Surrogate-model predictions

## Pmn21 Cu2CdGeS4(010) with a Pnma TiB(001) overlayer
ML-estimated r2SCAN+rVV10 results
remark: this method failed a lab check: work of separation
interfacial work of separation: 2.7 J m-2

## Fm-3m Au(110) with a P6322 Ni3N(11-21) overlayer
ML-estimated r2SCAN+rVV10 results
interfacial work of separation: 2.7 J m-2

## P63/mmc MoTe2(0001) on P63/mmc Sc2O2S(0001)
ML-estimated r2SCAN+rVV10 results
interfacial work of separation: 0.4 J m-2

## Fm-3m Yb(111) with a Pm-3m PrMg(100) overlayer
ML-estimated r2SCAN+rVV10 results
interfacial work of separation: 1.4 J m-2

## CuPd(110) on TaN-ended Ta2N(11−21) (ε-Fe2N structure)
ML-estimated r2SCAN+rVV10 results
remark: this method has passed no lab check, and failed one on pairs that react
interfacial work of separation: 3.9 J m-2

## P63/mmc Ho(10-10) on R-3m Sr3P2O8(01-12)
ML-estimated r2SCAN+rVV10 results
remark: this method failed a lab check: work of separation
interfacial work of separation: 1.4 J m-2

## Nb2O5(111)/Mg(0001) interface
ML-estimated r2SCAN+rVV10 results
remark: this method failed a lab check: a work of adhesion's change between two substrates
interfacial work of separation: 1.5 J m-2

## P63/mcm Hf5Si3(10-10) with a C2/m Pt3Si(10-1) overlayer
ML-estimated r2SCAN+rVV10 results
interfacial work of separation: 5.2 J m-2

## Pm-3m Cu3Au(100) with a P63/mmc Sm(0001) overlayer
ML-estimated r2SCAN+rVV10 results
interfacial work of separation: 3 J m-2

## TiO2-terminated BaTiO3(001)/AgMg(110) interface
ML-estimated r2SCAN+rVV10 results
remark: this method failed a lab check: a work of adhesion's change between two substrates
interfacial work of separation: 1.5 J m-2

## P3121 Te(10-10) with a P-3m1 MgAl2C2(0001) overlayer
ML-estimated r2SCAN+rVV10 results
interfacial work of separation: 0.7 J m-2

## Fm-3m Cs2ZrCl6(100) with an I4/mmm CsAuCl3(001) overlayer
ML-estimated r2SCAN+rVV10 results
interfacial work of separation: 0.5 J m-2

## Im-3m Na(110) on Fm-3m ThP(100)
ML-estimated r2SCAN+rVV10 results
interfacial work of separation: 0.6 J m-2

## Fm-3m LaMg3(110) with a R-3m PdCoO2(01-12) overlayer
ML-estimated r2SCAN+rVV10 results
interfacial work of separation: 3 J m-2

## WB(110)/Re(0001) interface
ML-estimated r2SCAN+rVV10 results
remark: this method has passed no lab check, and failed one on pairs that react
interfacial work of separation: 4.5 J m-2

## P63/mmc RhTe(10-10) on R-3c Zr3O(0001)
ML-estimated r2SCAN+rVV10 results
interfacial work of separation: 3.2 J m-2

## BaWO4(001)/Ba(110) interface
ML-estimated r2SCAN+rVV10 results
remark: this method failed a lab check: a work of adhesion's change between two substrates
interfacial work of separation: 0.6 J m-2

## Pna21 ZnSiN2(100) with a Pmc21 AlGaN2(110) [wurtzite (10-10)] overlayer
ML-estimated r2SCAN+rVV10 results
interfacial work of separation: 4.5 J m-2

## I4/mcm W5Si3(101) with a Fd-3m LaRh2(111) overlayer
ML-estimated r2SCAN+rVV10 results
interfacial work of separation: 3.3 J m-2

## Pnma TiSi(110) with an Ibam V6Si5(010) overlayer
ML-estimated r2SCAN+rVV10 results
interfacial work of separation: 4.6 J m-2

## P42/mnm CoGa3(111) with an I4/mcm Ta2Si(112) overlayer
ML-estimated r2SCAN+rVV10 results
interfacial work of separation: 3.5 J m-2

## B-terminated MgB2(0001)/Ca(111) interface
ML-estimated r2SCAN+rVV10 results
remark: this method has passed no lab check, and failed one on pairs that react
interfacial work of separation: 3.5 J m-2

## P6/mmm NbAu2(11-20) on Pn-3m SiC2N4(110)
ML-estimated r2SCAN+rVV10 results
remark: this method failed a lab check: work of separation
interfacial work of separation: 0.8 J m-2

## P42/mnm GeO2(110) with an I-4 ZnGa2Te4(100) overlayer
ML-estimated r2SCAN+rVV10 results
interfacial work of separation: 0.2 J m-2